Output of a DFT surrogate

Task: estimate the ML-r2SCAN+rVV10 with HSE06 band edges result for F-43m AlAs(110) on P4/nmm AgLaOS(001).
Answer: VBM of the film relative to the substrate -0.2 eV

Q: What does ML-DFT (r2SCAN) give for ScAg4 on BP(110)?
A: The interfacial energy σ is 1.2 J m⁻².

Task: estimate the ML-r2SCAN+rVV10 with HSE06 band edges result for an Ag(111) (Fm-3m) contact on ZnGa2O4(111) (Fd-3m) (remark: this method failed a lab check).
Answer: φBn 1.8 eV

Task: estimate the ML-r2SCAN+rVV10 result for H14C5S5N6O8 [No. 2].
Answer: mh* 12 m_0

Task: estimate the ML-DFT (r2SCAN) result for the (11-21) surface plane of NiPtSi [No. 189].
Answer: ΔE_S* (r2SCAN) -1.7 eV

Task: estimate the ML-DFT (r2SCAN) result for V3Fe3Sn4 [No. 164].
Answer: ħω_p 2.2 eV

Q: What does ML-DFT (r2SCAN) give for Ni50Al29Y21 glass (remark: a learned potential made the glass; the modulus is about 15% above a fully relaxed glass's)?
A: The Young's modulus E is 90 GPa.

Q: What does ML-DFT (r2SCAN) give for FrAl(SO4)2 [No. 147] (remark: without LO-TO splitting)?
A: The ω_max(Γ) is 1261 1/cm.

Task: estimate the ML-DFT (r2SCAN) result for the neutral O vacancy in Sr3Ga2O6 [No. 139] (O-rich conditions).
Answer: formation energy 4.6 eV

Task: estimate the ML model of a dielectric-dependent hybrid + spin-orbit coupling result for the β-(InxGa1−x)2O3 (x = 0.125)/β-Al1.25In0.5Ga0.25O3 heterojunction, pseudomorphic on β-AlIn0.5Ga0.5O3(001) (remark: this method failed a lab check).
Answer: CBM of the second layer relative to the first layer 0.6 eV

Task: estimate the ML-DFT (r2SCAN) result for AgIn3Zn [P21/m].
Answer: modulus of elasticity in shear 15 GPa

Q: What does ML-DFT (r2SCAN) give for rhombohedral holmium oxide fluoride?
A: The κL (avg., isotopically pure, 300 K, r2SCAN-BTE) is 7 W m-1 K-1.